Calculated results with some random noise added

| crystal | system | functional | remark | result |
|---|---|---|---|---|
| wurtzite AlN | complex of Si in place of one Al atom and the N vacancy | approximate HSE06 | - | binding energy of the 0 complex 1.21 eV |
| Hf0.5Zr0.5O2 in hafnia's polar orthorhombic form, with Hf and Zr in alternate (001) planes | complex of Al substituting for Hf and an Al atom occupying a Zr site | approximate HSE06 | the host may rearrange around Al_Hf–Al_Zr(0) | binding energy (positive if they attract) (Al_Hf(0) + Al_Zr(0) → Al_Hf–Al_Zr(0)) 0.88 eV |